## amorphous Ge–Si–As–Sb–S (9 at.% Ge, 13 at.% Si, 43 at.% As, 15 at.% Sb and 20 at.% S)
ML-r²SCAN+D3 results
remark: a learned potential made the glass
energy of formation: -0.09 eV/atom

## Ge3S6Se2Sr6Te4 in Ccc2, at a temperature of 300 K
ML-r²SCAN+rVV10 results
lattice thermal conductivity without isotope scattering: 0.72 W m⁻¹ K⁻¹

## C3TaZr2 in Cmmm, (110)-oriented surface
an ML model of the study of adsorption in HSE06+D4 (starting from r²SCAN's structures) results
H adsorption energy (HSE06+D4): -0.96 eV

## Ba3O6W in P2_1/c, temperature: 300
ML-r²SCAN results
isotope-pure κ_ph at T = 300 K, averaged over directions (BTE, r2SCAN): 0.95 W m⁻¹ K⁻¹